Machine-learning estimates, not calculations

| crystal | functional | remark | work of separation [J/m²] |
|---|---|---|---|
| cadmium(10-11)/barium indate (100) interface | ML-estimated r2SCAN+rVV10 | this method failed a lab check: work of separation | 2.08 |
| tantalum disulfide (0001)/thorium monophosphide (100) interface | ML-estimated r2SCAN+rVV10 | - | 1.54 |
| YNi2(111)/YbHg(100) interface | ML-estimated r2SCAN+rVV10 | - | 2.55 |
| K(110) on Sr-ended SrZrO3(010) (orthorhombic perovskite structure) | ML-estimated r2SCAN+rVV10 | this method failed a lab check: a work of adhesion's change between two substrates | 0.37 |
| palladium silicide (10−11) covered by cobalt aluminide (110) | ML-estimated r2SCAN+rVV10 | this method has passed no lab check, and failed one on pairs that react | 3.1 |
| LaRh2(111)/dirhodium phosphide (100) interface | ML-estimated r2SCAN+rVV10 | - | 3.38 |
| YZn(111)/LiGa(110) interface | ML-estimated r2SCAN+rVV10 | - | 1.93 |
| Ru5Si3(110)/rubidium chloride (110) interface | ML-estimated r2SCAN+rVV10 | this method failed a lab check: work of separation | 0.59 |
| dicesium trisulfide (110)/CaIn2P2(0001) interface | ML-estimated r2SCAN+rVV10 | - | 0.62 |
| ZrIr3(100)/germanium(100) interface | ML-estimated r2SCAN+rVV10 | this method failed a lab check: work of separation | 4.64 |
| Ti5Al2C3(0001)/Sb2TeSe2(0001) interface | ML-estimated r2SCAN+rVV10 | this method failed a lab check: work of separation | 2.78 |
| HoTl(111)/dysprosium(0001) interface | ML-estimated r2SCAN+rVV10 | - | 2.13 |
| Fm-3m ScS(100) on P43212 ZnP2(001) | ML-estimated r2SCAN+rVV10 | this method failed a lab check: work of separation | 0.65 |
| Pm-3n Cr3Si(100) on Pa-3 ZnSe2(100) | ML-estimated r2SCAN+rVV10 | this method failed a lab check: work of separation | 3.33 |
| nickel arsenide (10-10)/silica(100) [I-42d] interface | ML-estimated r2SCAN+rVV10 | this method failed a lab check: work of separation | 1.4 |
| cubic carbon(110)/strontium oxide (100) interface | ML-estimated r2SCAN+rVV10 | - | 0.66 |
| HgIn(11-20)/zirconium nitride (100) interface | ML-estimated r2SCAN+rVV10 | - | 1.32 |
| technetium(10-10)/molybdenum monocarbide (10-10) interface | ML-estimated r2SCAN+rVV10 | - | 5.31 |
| Y3Ge4(001)/titanium(0001) interface | ML-estimated r2SCAN+rVV10 | - | 3.08 |
| Fm-3m CoSi2(111) on Immm RbO(011) | ML-estimated r2SCAN+rVV10 | this method failed a lab check: work of separation | 0.7 |
| Gd2BiO2(101)/yttrium tetraboride (100) interface | ML-estimated r2SCAN+rVV10 | - | 2.39 |
| Fd-3m YNi2(111) on P4/mmm TaRu(110) | ML-estimated r2SCAN+rVV10 | - | 3.81 |
| silica(100) [I-42d]/tellurium dioxide (100) interface | ML-estimated r2SCAN+rVV10 | - | 2.35 |
| P-3m1 Ni2In3(10-10) on Fm-3m Cu(111) | ML-estimated r2SCAN+rVV10 | - | 2.65 |